Formula, Symmetry, Method, Average electron effective mass [m_e]
H6 Rh1 Sr1 Te1, Cc, ML-r²SCAN, 0.94
Br4 Li1 Tl1, I-4, ML-r2SCAN+rVV10, 0.61
Cd5MnBr12, P1, ML-r2SCAN+U+rVV10, 0.33
Ag12 Cs8 Si2 Sn3 Te20, P21, ML-r2SCAN+rVV10, 0.47
NiDy5O8, C2/m, ML-r2SCAN+U, 5.3
La2SnCl2, P-3m1, ML-r2SCAN+rVV10, 0.39
MnCrTiO7, P-3, ML-r2SCAN+U, 3.8
Lu1 Ni1 O3 Rb1, Cmcm, ML-r2SCAN+U, 9.5
Na2 O6 Os1 Rb2, C2/m, ML-r²SCAN, 2.15
Cl18 Cs1 Fr3 Ge6 K2, R3, ML-r2SCAN+rVV10, 0.76
Zn4O(PO4)2, P21, ML-r²SCAN, 0.43
Al1 Mo1 O3, P21/c, ML-r2SCAN+U, 1.87